According to ML-r2SCAN+rVV10, a-Si–La–B–Al–O–N (14.5 at.% Si, 9 at.% La, 8.2 at.% B, 7.5 at.% Al, 49.8 at.% O and 10.9 at.% N) (remark: a learned potential made the glass) has an energy of formation of -2.78 eV per atom.
According to ML-HSE, the FrAuNpTe3 (010) surface in Cmcm (from the bulk band edges) has an ionization potential (IP) of 3.13 eV.
At the ML-r2SCAN+rVV10 level, the cubic BaNbO3(100)/rhombohedral CsICl2(12-32) interface (remark: this method failed a lab check) shows an interfacial work of separation of 1.35 J/m2.
At the ML-r²SCAN level, Lu2CdSe4 in Pnma shows an isotopically pure average lattice thermal conductivity at 300 K (r2SCAN, BTE) of 2.11 W m⁻¹ K⁻¹.
At the ML-RPBE level, the BiGaSeO6 (0001) surface in P312 shows a DFT-RPBE OH adsorption energy of 1.59 eV.
At the ML-r²SCAN level, BiAsO4 (bismuth orthoarsenate) in P21/m shows an ε_inf of 4.17.
At the ML-RPBE level, the La2Zr5Co2MoPdN8 (001) surface in P4/nmm shows an E_ads(N) from RPBE of 0.77 eV.
According to ML-r2SCAN+rVV10, Sr2B2N3I in P21 has a G-modulus of 21.6 GPa.